Crystal, Symmetry, System, Theory, Lattice part of the thermal conductivity along c [W/(m K)]
SrHf4(AsO4)6, R-3, absolute temperature 300 K, ML-DFT (r2SCAN), 0.87
Na2NiCl4, Pnma, at 300 K, ML-r2SCAN+U, 1.12
Na2BeSiTe4, I-4, at 300 K, ML-r2SCAN+rVV10, 0.74
CaCr2NiAg2F12, P-31c, at 300 K, ML-r2SCAN+U, 0.90
AcOF, Pnma, at 300 K, ML-DFT (r2SCAN), 2.93
BiFe2SbO8, Cmmm, absolute temperature 300 K, ML-DFT (r2SCAN), 20.7
HfSnO4, P2/c, absolute temperature 300 K, ML-DFT (r2SCAN), 16.6
Si(SO3)2, P21/c, absolute temperature 300 K, ML-DFT (r2SCAN), 12.4
PrSc3(BiO3)4, P1, absolute temperature 300 K, ML-DFT (r2SCAN), 1.64
Ba2SrBi2, Cmc21, at 300 K, ML-r2SCAN+rVV10, 0.62
Gd2MgSnO6, P21/c, absolute temperature 300 K, ML-DFT (r2SCAN), 4.8
BaAs3, Pc, absolute temperature 300 K, ML-r2SCAN+rVV10, 1.09